ML-RPBE gives a ZrHfC2(2 1 3) slab in I41/amd an adsorption energy of OH by RPBE of -0.13 eV. ML-BEEF-vdW, on RPBE's structures predicts that a VCu3TeS3(11-20) slab in R3m has an adsorption energy of COOH by BEEF-vdW of -0.39 eV. an ML model of the study of adsorption in HSE06 (starting from r2SCAN's structures) predicts that a Zn2La2Po5(1 0 0) slab in Pnma has an adsorption energy of F by HSE06 of -0.77 eV. ML-BEEF-vdW, on RPBE's structures predicts that the (111) surface of Zr5AgHg2 in P42/mcm has an adsorption energy of OH by BEEF-vdW of -2.22 eV.